- orthorhombic Ag₂BaSnS₄(100) with a cubic spinel ZnAl₂S₄(111) overlayer: ML-r2SCAN+rVV10 with HSE06 band edges VBM of the film relative to the substrate -1.41 eV
- rhombohedral SnScSbS₅ (R3m): ML-r2SCAN+rVV10 estimated band gap 0.15 eV